Q: What does ML-r²SCAN with HSE06 band edges give for potassium-site calcium (CaK) in K2UO4 (potassium uranium oxide) in I4/mmm, #139 (in the growth limit that most favours this defect) (remark: further charges may be stable)?
A: The formation energy with Fermi level in mid gap is -0.27 eV.

Task: estimate the ML model of the study of a defect (r²SCAN, against HSE06's band edges) result for the hydrogen interstitial (H_i) in In3GaO6 (indium gallium oxide) in R-3, #148 (remark: further charges may be stable).
Answer: defect's formation energy in mid-gap, under the growth that favours it -0.27 eV

Q: What does ML-r²SCAN+rVV10 with HSE06 band edges give for selenium-site carbon (CSe) in Cd2ZnSe3 (cadmium zinc selenide) in Imm2, #44 (in the growth limit that most favours this defect) (remark: further charges may be stable)?
A: The formation energy with Fermi level in mid gap is 4.21 eV.

Q: What does ML-r²SCAN+rVV10 with HSE06 band edges give for the sulfur interstitial (S_i) in CuHgSeBr in Pmma, #51 (in the growth limit that most favours this defect) (remark: further charges may be stable)?
A: The formation energy with Fermi level in mid gap is 1.51 eV.

Task: estimate the ML-r²SCAN with HSE06 band edges result for strontium-site rubidium (RbSr) in Sr2Ti3O8 (strontium titanium oxide) in C2/m, #12 (in the growth limit that most favours this defect) (remark: further charges may be stable).
Answer: formation energy with Fermi level in mid gap 0.87 eV

Q: What does ML-r²SCAN with HSE06 band edges give for Pd on O's site in AlAsO4 in P3121 (in the growth that favours it most) (remark: further charges may be stable)?
A: The formation energy with Fermi level in mid gap is 3.75 eV.

Task: estimate the ML-r²SCAN with HSE06 band edges result for calcium-site gadolinium (GdCa) in Ba2Ca(BO3)2 in C2/m, #12 (in the growth limit that most favours this defect) (remark: further charges may be stable).
Answer: formation energy with Fermi level in mid gap -1.18 eV

Task: estimate the ML-r²SCAN with HSE06 band edges result for Ni on In's site in In(SeO3)(OH) in P-1 (in the growth that favours it most) (remark: further charges may be stable).
Answer: formation energy with Fermi level in mid gap 0.53 eV

Q: What does ML-r²SCAN+rVV10 with HSE06 band edges give for S on Ag's site in NaAg3Ti2S6 in P31m (in the growth that favours it most) (remark: further charges may be stable)?
A: The formation energy with Fermi level in mid gap is 1.05 eV.

Q: What does an ML model of the study of a defect (r²SCAN+rVV10, against HSE06's band edges) give for zirconium-site lead (PbZr) in Dy2ZrS5 (dysprosium zirconium sulfide) in Pnma, #62 (remark: further charges may be stable)?
A: The defect's formation energy in mid-gap, under the growth that favours it is 1.12 eV.

Q: What does ML-r²SCAN with HSE06 band edges give for a vacant gallium site (VGa) in Zn2AuGaTe4 (zinc gold gallium telluride) in I-42m, #121 (in the growth limit that most favours this defect) (remark: further charges may be stable)?
A: The formation energy with Fermi level in mid gap is 1.24 eV.

Q: What does ML-r²SCAN+rVV10 with HSE06 band edges give for cadmium-site lithium (LiCd) in CdAl2Te4 (cadmium aluminum telluride) in I-4, #82 (in the growth limit that most favours this defect) (remark: further charges may be stable)?
A: The formation energy with Fermi level in mid gap is -0.06 eV.

Task: estimate the ML-r²SCAN+rVV10 with HSE06 band edges result for magnesium-site manganese (MnMg) in SrMg2As2 (strontium magnesium arsenide) in P-3m1, #164 (in the growth limit that most favours this defect) (remark: further charges may be stable).
Answer: formation energy with Fermi level in mid gap 0.13 eV

Task: estimate the ML-r²SCAN with HSE06 band edges result for a hydrogen-on-ruthenium antisite (HRu) in C12H9ClN2O2Ru in P-1, #2 (in the growth limit that most favours this defect) (remark: further charges may be stable).
Answer: formation energy with Fermi level in mid gap 1.98 eV

Q: What does ML-r²SCAN+rVV10 with HSE06 band edges give for nitrogen at a substitutional site (NP) in P in Cmce, #64 (in the growth limit that most favours this defect) (remark: further charges may be stable)?
A: The formation energy with Fermi level in mid gap is 1.72 eV.

Task: estimate the ML-r²SCAN with HSE06 band edges result for titanium-site aluminum (AlTi) in SrCa3TiN4 (strontium calcium titanium nitride) in I4_1/a, #88 (in the growth limit that most favours this defect) (remark: further charges may be stable).
Answer: formation energy with Fermi level in mid gap 0.10 eV